Estimated by a model fitted to DFT

Compound & Symmetry & Case & Theory & Rate-limiting migration barrier [eV] \\
\hline
SiC & P63mc & substitutional As on the C sublattice diffusing with a C vacancy in the -1 charge state, 4H & estimated HSE06 & 3.97 \\